Ta6NbTi5 (space group Cmmm) by ML-DFT-r2SCAN => imaginary dielectric function ε2 (interband only) at 0.5 eV 112
C₄La₂N₂TeY₆ (space group I4mm, No. 107) by ML-r²SCAN+rVV10 => imaginary dielectric function ε2 (interband only) at 0.5 eV 11.1
La7Mg5Ge14Au9 (space group P4/mmm) by ML-DFT-r2SCAN => imaginary dielectric function ε2 (interband only) at 0.5 eV 53
Sr5Ru2Pt (space group I4/mcm) by ML-DFT-r2SCAN => imaginary dielectric function ε2 (interband only) at 0.5 eV 34.0
NSc₅Se₄ (space group I4/mmm, No. 139) by ML-DFT-r2SCAN => imaginary dielectric function ε2 (interband only) at 0.5 eV 29.7
Co₇CrIrPd₃₅ (space group Pc, No. 7) by ML-DFT-r2SCAN => imaginary dielectric function ε2 (interband only) at 0.5 eV 118
FeTi₂Zr₂ (space group P3̄m1, No. 164) by ML-DFT-r2SCAN => imaginary dielectric function ε2 (interband only) at 0.5 eV 77
Co₂LaNi₂ (space group I4/mmm, No. 139) by ML-DFT-r2SCAN => imaginary dielectric function ε2 (interband only) at 0.5 eV 54
CaLa₂Pt (space group Cmcm, No. 63) by ML-DFT-r2SCAN => imaginary dielectric function ε2 (interband only) at 0.5 eV 64
AuGa₁₂Zr₃ (space group P4/mmm, No. 123) by ML-DFT-r2SCAN => imaginary dielectric function ε2 (interband only) at 0.5 eV 102
Pd5PtCu4 (space group P4/mmm) by ML-DFT-r2SCAN => imaginary dielectric function ε2 (interband only) at 0.5 eV 75
As₈BaCu₂Ni₂Sb₂ (space group I4/mmm, No. 139) by ML-DFT-r2SCAN => imaginary dielectric function ε2 (interband only) at 0.5 eV 67
In₅La₃ (space group Cmcm, No. 63) by ML-DFT-r2SCAN => imaginary dielectric function ε2 (interband only) at 0.5 eV 61
MgK2Cu (space group P4/mmm) by ML-DFT-r2SCAN => imaginary dielectric function ε2 (interband only) at 0.5 eV 31.0
Cu₂Mg₃ (space group R3̄c, No. 167) by ML-DFT-r2SCAN => imaginary dielectric function ε2 (interband only) at 0.5 eV 85
Sr2AcReO6 (space group Fm-3m) by ML-DFT-r2SCAN => imaginary dielectric function ε2 (interband only) at 0.5 eV 0.67